# Values estimated by a neural network for real and hypothetical materials

ML-r²SCAN with HSE06 band edges run on CuAl3P2Se2 (P-4m2), Tm on Cu's site (remark: further charges may be stable; 4f levels left out) finished: (+1/0) level relative to the valence band maximum = 1.64 eV